Values estimated by a neural network for possibly hypothetical materials (not first-principles results).

formula & method & remark & work of separation [J/m²] \\
\hline
Re(0001)/KBr(001) interface & ML-r²SCAN+rVV10 & this method failed a lab check & 0.47 \\
Sn(100) on TiO2-ended BaTiO3(001) (cubic perovskite structure) & ML-r²SCAN+rVV10 & this method failed a lab check & 0.74 \\
Zr(0001) on TaN(11−20) (ε-TaN structure) & ML-r²SCAN+rVV10 & this method failed a lab check & 4.00 \\
Cu(111)/Mo2N(100) interface & ML-r²SCAN+rVV10 & this method failed a lab check & 3.05 \\
Be(0001)/YTaO4(−111) interface & ML-r²SCAN+rVV10 & this method failed a lab check & 0.88 \\
Y(0001)/WO2(111) interface & ML-r²SCAN+rVV10 & this method failed a lab check & 3.16 \\
V(110)/ZnWO4(010) interface & ML-r²SCAN+rVV10 & this method failed a lab check & 2.58 \\
AgMg(110) on MoSi-ended Mo5Si3(110) (W5Si3 structure) & ML-r²SCAN+rVV10 & this method failed a lab check & 2.59 \\
W(110)/Mo-terminated Mo3Si(001) interface & ML-r²SCAN+rVV10 & this method failed a lab check & 4.74 \\
Mo(110)/Mo-terminated MoB2(0001) interface & ML-r²SCAN+rVV10 & this method failed a lab check & 5.64 \\
RuAl(110)/ZrN(110) interface & ML-r²SCAN+rVV10 & this method failed a lab check & 3.49 \\
Pb(111)/B-terminated YB2(0001) interface & ML-r²SCAN+rVV10 & this method failed a lab check & 2.17 \\
Li(110)/RuO2(101) interface & ML-r²SCAN+rVV10 & this method failed a lab check & 3.46 \\
Pb(111)/N-terminated tungsten carbide-structured TaN(0001) interface & ML-r²SCAN+rVV10 & this method failed a lab check & 1.67 \\
Cr(110)/V2O5(001) interface & ML-r²SCAN+rVV10 & this method failed a lab check & 2.62 \\
Fe(110)/TaN-terminated Ta2N(−12−11) interface & ML-r²SCAN+rVV10 & this method failed a lab check & 4.27 \\
Al(111)/SrMoO4(001) interface & ML-r²SCAN+rVV10 & this method failed a lab check & 0.73 \\
CoAl(110)/AlN(11−20) interface & ML-r²SCAN+rVV10 & this method failed a lab check & 2.12 \\
V(110)/B-terminated HfB2(0001) interface & ML-r²SCAN+rVV10 & this method failed a lab check & 6.59 \\
Ca(111)/LaAlO3(10−14) interface & ML-r²SCAN+rVV10 & this method failed a lab check & 1.27 \\
Li(110)/Ta2C(01−11) interface & ML-r²SCAN+rVV10 & this method failed a lab check & 2.10 \\
Sr(111) on TaSi2(10−11) (C40 structure) & ML-r²SCAN+rVV10 & this method failed a lab check & 2.01 \\
Ag(111) on TiC(110) (rock salt structure) & ML-r²SCAN+rVV10 & this method failed a lab check & 2.42 \\
Zn(0001)/SnO2(110) interface & ML-r²SCAN+rVV10 & this method failed a lab check & 1.12 \\
Cd(0001)/Mo2N(100) interface & ML-r²SCAN+rVV10 & this method failed a lab check & 1.88 \\
TiAl(101)/quartz-structured GeO2(0001) interface & ML-r²SCAN+rVV10 & this method failed a lab check & 1.81 \\
Ni(111)/Mo5Si3(101) interface & ML-r²SCAN+rVV10 & this method failed a lab check & 4.40 \\
Zr(0001) on CaF2(110) (fluorite structure) & ML-r²SCAN+rVV10 & this method failed a lab check & 0.92 \\
Pt3Sn(111)/Ni2B(101) interface & ML-r²SCAN+rVV10 & this method failed a lab check & 3.61 \\
Al3Sc(111) on Ta2B(101) (CuAl2 structure) & ML-r²SCAN+rVV10 & this method failed a lab check & 3.68 \\
Co(0001) on YVO4(100) (zircon structure) & ML-r²SCAN+rVV10 & this method failed a lab check & 0.95 \\
Ce(111)/MoN(10−10) interface & ML-r²SCAN+rVV10 & this method failed a lab check & 3.38 \\